Neural-network predictions

ML-r2SCAN gives SrIrPd2Al4 (R-3m) a predicted band gap of 0.00 eV.